# Output of a DFT surrogate for real and hypothetical materials (not simulated directly)

| crystal | symmetry | method | remark | predicted band gap [eV] |
|---|---|---|---|---|
| Ru₂Mg₃ | Pm3̄m | ML-r2SCAN | - | 0.0 |
| YLa4Te7 | P-3m1 | ML-r2SCAN+rVV10 | - | 0.0 |
| Cs3Sc3Si3P6S25 | P21 | ML-r2SCAN+rVV10 | - | 2.6 |
| K4Mg2Ga5SiGe3 | Cmmm | ML-r2SCAN | - | 0.0 |
| Y3Ir7In2 | R-3m | ML-r2SCAN | - | 0.0 |
| PrBiS3 | P21/m | ML-r2SCAN+rVV10 | 4f levels left out | 1.5 |
| ZrLi₂Te₃ | C2/m | ML-r2SCAN | - | 0.7 |
| Ga₆Y₁₂RbTe₁₂ | P6̄2m | ML-r2SCAN+rVV10 | - | 0.0 |
| AgCu₅Pt₆ | Immm | ML-r2SCAN | - | 0.0 |
| Pd₁₂GaIn₂ZnBa₄ | R3m | ML-r2SCAN | - | 0.0 |
| CaRb₂Ge | Cmcm | ML-r2SCAN | - | 0.5 |
| InAuCa | P6̄2m | ML-r2SCAN | - | 0.0 |
| AgSc₈KO₄ | P4/nmm | ML-r2SCAN | - | 0.0 |
| Sr5Te3 | P4/nmm | ML-r2SCAN+rVV10 | - | 0.0 |
| Co₁₃K₁₁O₂₄ | P1 | ML-r2SCAN+U | - | 0.9 |
| ordered Hf₀.₅Zr₀.₅Ge | P2₁/m | ML-r2SCAN+rVV10 | - | 0.0 |